Approximate values from a learned model (not calculations).

CuGa4H12N8 [P-1] / ML-r²SCAN+rVV10 shifted to the HSE06 gap / predicted absorption threshold measured from the band-gap energy: 0.23 eV
C14H12Br2N2Be [P3] / ML-r²SCAN+rVV10 shifted to the HSE06 gap / predicted absorption threshold measured from the band-gap energy: 0.05 eV
CaMoO6Sr2 [Fm-3m] / ML-r²SCAN shifted to the HSE06 gap / predicted absorption threshold measured from the band-gap energy: 0.45 eV
La2O6RhZn [P21/c] / ML-r²SCAN shifted to the HSE06 gap / predicted absorption threshold measured from the band-gap energy: 0.07 eV
Ba2O6PuSn [C2/m] / ML-r²SCAN shifted to the HSE06 gap / predicted absorption threshold measured from the band-gap energy: 0.22 eV
CaMg3N6Pa2 [C2/m] / ML-r²SCAN shifted to the HSE06 gap / predicted absorption threshold measured from the band-gap energy: 0.38 eV
AuGa5S8 [P-42m] / ML-r²SCAN+rVV10 shifted to the HSE06 gap / predicted absorption threshold measured from the band-gap energy: 0.20 eV
F6GeRe [I422] / ML-r²SCAN shifted to the HSE06 gap / predicted absorption threshold measured from the band-gap energy: 0.09 eV
Au3Li15Ni2Se10 [I-42d] / ML-r²SCAN shifted to the HSE06 gap / predicted absorption threshold measured from the band-gap energy: 0.14 eV
As4Ba3In2 [C2/c] / ML-r²SCAN+rVV10 shifted to the HSE06 gap / predicted absorption threshold measured from the band-gap energy: 0.18 eV
BaCa2Mn2O8Sr [Pnma] / ML-r²SCAN+U shifted to the HSE06 gap / predicted absorption threshold measured from the band-gap energy: 0.22 eV
F8MgZn3 [Cm] / ML-r²SCAN shifted to the HSE06 gap / predicted absorption threshold measured from the band-gap energy: 0.93 eV
Ca12O32OsV7 [P1] / ML-r²SCAN+U shifted to the HSE06 gap / predicted absorption threshold measured from the band-gap energy: 0.30 eV
La5Ag2Ge5Au3S15 [Cmcm] / ML-r²SCAN shifted to the HSE06 gap / predicted absorption threshold measured from the band-gap energy: 0.27 eV
Li2SO4 [P21/c] / ML-r²SCAN+rVV10 shifted to the HSE06 gap / predicted absorption threshold measured from the band-gap energy: 1.12 eV
Ge12H16O2 [P21/c] / ML-r²SCAN+rVV10 shifted to the HSE06 gap / predicted absorption threshold measured from the band-gap energy: 0.18 eV
AgOTeY [P21] / ML-r²SCAN shifted to the HSE06 gap / predicted absorption threshold measured from the band-gap energy: 0.19 eV
C15H13NO2 [P-1] / ML-r²SCAN+rVV10 shifted to the HSE06 gap / predicted absorption threshold measured from the band-gap energy: 0.05 eV
Na2O11Ta4 [P-1] / ML-r²SCAN shifted to the HSE06 gap / predicted absorption threshold measured from the band-gap energy: 0.22 eV
KAu(ClO3)4 [C2] / ML-r²SCAN shifted to the HSE06 gap / predicted absorption threshold measured from the band-gap energy: 0.04 eV
I5La2 [P21/m] / ML-r²SCAN+rVV10 shifted to the HSE06 gap / predicted absorption threshold measured from the band-gap energy: 0.13 eV
AsBiCu2O6 [Pnma] / ML-r²SCAN shifted to the HSE06 gap / predicted absorption threshold measured from the band-gap energy: 0.10 eV
C2NaO16RbS4 [C2/m] / ML-r²SCAN+U shifted to the HSE06 gap / predicted absorption threshold measured from the band-gap energy: 0.67 eV
NiSi3P4 [I-42m] / ML-r²SCAN shifted to the HSE06 gap / predicted absorption threshold measured from the band-gap energy: 0.38 eV